According to an ML model of a dielectric-dependent hybrid+SOC, the junction between SrZrxTi1−xO3 (x = 0.75) and SrxCa1−xHfO3 (x = 0.5), (001) orientation, at the in-plane lattice constant of LaScO3 (remark: this method failed a lab check) has a valence-band edge of SrZr0.75Ti0.25O3 above that of Sr0.5Ca0.5HfO3 of 0.3 eV.

At the ML model of a dielectric-dependent hybrid+SOC level, β-In0.5Ga1.5O3/β-Al1.5In0.5O3 on β-Ga2O3(001) (remark: this method failed a lab check) shows a valence-band edge of β-In0.5Ga1.5O3 above that of β-Al1.5In0.5O3 of 0.4 eV.

At the ML model of a dielectric-dependent hybrid+SOC level, SrZr0.5Sn0.5O3/Sr0.5Pb0.5Sn0.25Ti0.75O3 on BaTiO3(001) (remark: this method failed a lab check) shows a valence-band edge of SrZr0.5Sn0.5O3 above that of Sr0.5Pb0.5Sn0.25Ti0.75O3 of -1.5 eV.

At the ML model of a dielectric-dependent hybrid+SOC level, the junction between La0.5Bi0.5Al0.75Sc0.25O3 and BiAlxSc1−xO3 (x = 0.25), (001) orientation, at the in-plane lattice constant of SrTiO3 (remark: this method failed a lab check) shows a valence-band edge of La0.5Bi0.5Al0.75Sc0.25O3 above that of BiAl0.25Sc0.75O3 of -0.7 eV.

According to an ML model of a dielectric-dependent hybrid+SOC, the junction between PbHfxTi1−xO3 (x = 0.75) and BaSnxGe1−xO3 (x = 0.5), (001) orientation, at the in-plane lattice constant of Sr0.5Pb0.5Hf0.75Sn0.25O3 (remark: this method failed a lab check) has a valence-band edge of PbHf0.75Ti0.25O3 above that of BaSn0.5Ge0.5O3 of 0.9 eV.

At the ML model of a dielectric-dependent hybrid+SOC level, the junction between NaTaO3 and SrSnO3, (001) orientation, at the in-plane lattice constant of KNbO3 (remark: this method failed a lab check) shows a valence-band edge of NaTaO3 above that of SrSnO3 of 0.5 eV.

According to an ML model of a dielectric-dependent hybrid+SOC, the junction between LaGaO3 and La0.5Y0.5Sc0.5In0.5O3, (001) orientation, at the in-plane lattice constant of K0.5Ag0.5TaO3 (remark: this method failed a lab check) has a valence-band edge of LaGaO3 above that of La0.5Y0.5Sc0.5In0.5O3 of 0.0 eV.

At the ML model of a dielectric-dependent hybrid+SOC level, the junction between PbZrxTi1−xO3 (x = 0.25) and LaScO3, (001) orientation, at the in-plane lattice constant of LaLuO3 (remark: this method failed a lab check) shows a valence-band edge of PbZr0.25Ti0.75O3 above that of LaScO3 of 0.9 eV.

At the ML model of a dielectric-dependent hybrid+SOC level, the junction between β-Al0.75In0.5Ga0.75O3 and β-Al1.25In0.25Ga0.5O3, (010) orientation, at the in-plane lattice constant of β-Al0.75In0.25GaO3 (remark: this method failed a lab check) shows a valence-band edge of β-Al0.75In0.5Ga0.75O3 above that of β-Al1.25In0.25Ga0.5O3 of 0.2 eV.

According to an ML model of a dielectric-dependent hybrid+SOC, β-AlGaO3/β-Al0.75Ga1.25O3 on β-Al0.5Ga1.5O3(001) (remark: this method failed a lab check) has a valence-band edge of β-AlGaO3 above that of β-Al0.75Ga1.25O3 of -0.1 eV.

At the ML model of a dielectric-dependent hybrid+SOC level, the junction between CaSnO3 and KxAg1−xTaO3 (x = 0.5), (001) orientation, at the in-plane lattice constant of KTaO3 (remark: this method failed a lab check) shows a valence-band edge of CaSnO3 above that of K0.5Ag0.5TaO3 of -0.9 eV.

According to an ML model of a dielectric-dependent hybrid+SOC, the junction between PbHfxGe1−xO3 (x = 0.5) and YScO3, (001) orientation, at the in-plane lattice constant of KNbO3 (remark: this method failed a lab check) has a valence-band edge of PbHf0.5Ge0.5O3 above that of YScO3 of 0.7 eV.

According to an ML model of a dielectric-dependent hybrid+SOC, the junction between SrZrO3 and KTaO3, (001) orientation, at the in-plane lattice constant of PbSnO3 (remark: this method failed a lab check) has a valence-band edge of SrZrO3 above that of KTaO3 of -0.5 eV.

According to an ML model of a dielectric-dependent hybrid+SOC, the junction between β-(AlxIn1−x)2O3 (x = 0.75) and β-AlInxGa1−xO3 (x = 0.25), (010) orientation, at the in-plane lattice constant of β-In0.25Ga1.75O3 (remark: this method failed a lab check) has a valence-band edge of β-Al1.5In0.5O3 above that of β-AlIn0.25Ga0.75O3 of -0.2 eV.

According to an ML model of a dielectric-dependent hybrid+SOC, the junction between SrZrxTi1−xO3 (x = 0.5) and SrZrxGe1−xO3 (x = 0.5), (001) orientation, at the in-plane lattice constant of SrTiO3 (remark: this method failed a lab check) has a valence-band edge of SrZr0.5Ti0.5O3 above that of SrZr0.5Ge0.5O3 of 0.3 eV.

According to an ML model of a dielectric-dependent hybrid+SOC, β-Al0.25In0.25Ga1.5O3/β-AlGaO3 on β-Al0.5Ga1.5O3(010) (remark: this method failed a lab check) has a valence-band edge of β-Al0.25In0.25Ga1.5O3 above that of β-AlGaO3 of 0.0 eV.

At the ML model of a dielectric-dependent hybrid+SOC level, the junction between PbZrxHf1−xO3 (x = 0.5) and BaZrO3, (001) orientation, at the in-plane lattice constant of BaTiO3 (remark: this method failed a lab check) shows a valence-band edge of PbZr0.5Hf0.5O3 above that of BaZrO3 of 1.1 eV.

According to an ML model of a dielectric-dependent hybrid+SOC, the junction between β-(InxGa1−x)2O3 (x = 0.25) and β-(AlxGa1−x)2O3 (x = 0.625), (001) orientation, at the in-plane lattice constant of β-Ga2O3 (remark: this method failed a lab check) has a valence-band edge of β-In0.5Ga1.5O3 above that of β-Al1.25Ga0.75O3 of 0.3 eV.

According to an ML model of a dielectric-dependent hybrid+SOC, the junction between β-Al0.5In0.25Ga1.25O3 and β-(AlxGa1−x)2O3 (x = 0.375), (010) orientation, at the in-plane lattice constant of β-In2S3 (remark: this method failed a lab check) has a valence-band edge of β-Al0.5In0.25Ga1.25O3 above that of β-Al0.75Ga1.25O3 of 0.1 eV.

According to an ML model of a dielectric-dependent hybrid+SOC, PbZr0.75Sn0.25O3/BiScO3 on BaSnO3(001) (remark: this method failed a lab check) has a valence-band edge of PbZr0.75Sn0.25O3 above that of BiScO3 of 0.1 eV.

At the ML model of a dielectric-dependent hybrid+SOC level, the junction between BiAlO3 and LaAlxLu1−xO3 (x = 0.5), (001) orientation, at the in-plane lattice constant of SrTiO3 (remark: this method failed a lab check) shows a valence-band edge of BiAlO3 above that of LaAl0.5Lu0.5O3 of 0.4 eV.

At the ML model of a dielectric-dependent hybrid+SOC level, β-Al1.25In0.5Ga0.25O3/β-Al1.25Ga0.75O3 on β-Ga2O3(001) (remark: this method failed a lab check) shows a valence-band edge of β-Al1.25In0.5Ga0.25O3 above that of β-Al1.25Ga0.75O3 of 0.1 eV.

At the ML model of a dielectric-dependent hybrid+SOC level, PbSn0.75Ti0.25O3/SrSnO3 on Sr0.5Pb0.5Zr0.25Sn0.75O3(001) (remark: this method failed a lab check) shows a valence-band edge of PbSn0.75Ti0.25O3 above that of SrSnO3 of 1.2 eV.

According to an ML model of a dielectric-dependent hybrid+SOC, the junction between β-(InxGa1−x)2O3 (x = 0.125) and β-(AlxIn1−x)2O3 (x = 0.75), (010) orientation, at the in-plane lattice constant of β-Al0.25In0.25Ga1.5O3 (remark: this method failed a lab check) has a valence-band edge of β-In0.25Ga1.75O3 above that of β-Al1.5In0.5O3 of 0.2 eV.